ML estimates for materials that may not exist:

With ML-r2SCAN+rVV10 with HSE06 band edges, we obtain for R-3m MgAl2Se4(0001) on P21 Te2O5(100) a barrier height for electrons going from Te2O5 to MgAl2Se4 of 1.45 eV.

With ML-r2SCAN+rVV10 with HSE06 band edges, we obtain for cubic CsPbBr3(100) on a cubic MgO(100) substrate a barrier height for electrons going from MgO to CsPbBr3 of -4.04 eV.

With ML-r2SCAN+rVV10 with HSE06 band edges, we obtain for tetragonal BaTiO3(100) on a cubic RbBr(100) substrate, coincidence cell 2 a barrier height for electrons going from RbBr to BaTiO3 of -2.42 eV.

Calculations on orthorhombic MoO3(100) on a tetragonal AgInTe2(001) substrate with ML-r2SCAN+rVV10 with HSE06 band edges yield a barrier height for electrons going from AgInTe2 to MoO3 of -0.15 eV.